Surrogate-model predictions

Formula  Theory  Remark  Work of separation [J/m²]
I4/mmm TiGa$_{3}$(112)/P$\bar{4}$m2 Si$_{3}$Ge(112) [diamond structure (110)] interface  ML-r2SCAN+rVV10  this method failed a lab check: work of separation  2.31
P6/mmm NdGa$_{2}$(0001)/Pm$\bar{3}$m NdCd(110) interface  ML-r2SCAN+rVV10  -  2.22